ML-r2SCAN predicts that Hf2O(PO4)2 (Cmce) has an ω_LO,max at Γ of 1290 cm⁻¹.
ML-r2SCAN+rVV10 predicts that GaSe2 (#2) (at 300 K) has a frequency below which phonons contribute 90% of κ_L of 97 cm⁻¹.
ML-r2SCAN+rVV10 predicts that amorphous Fe90Ba10 oxynitride with 31% N (remark: a learned potential made the glass) has an average cation coordination number of 4.92.
ML-r2SCAN predicts that CeZn2 (#141) has a J_s of 0.034 T.
ML-r2SCAN predicts that HgAs2S4 (#5) has a polaron binding energy E_p (holes) of 36 meV.
ML-r2SCAN predicts that ordered Nd3MgSe1.5S0.5 (#12) has a reflectivity (450 nm) of 34.9 %.
ML-r2SCAN gives BaU2TiB2O12 (#2) a r2SCAN band gap without spin-orbit coupling of 2.47 eV.
ML-r2SCAN gives V2RhTi (#194) a lowest volume plasmon energy E_p of 10.5 eV.